Output of a DFT surrogate (not first-principles results).

Task: estimate the ML-r2SCAN meta-GGA result for Au9 Ca3 In2 [Immm, orthorhombic].
Answer: bulk modulus B 85 GPa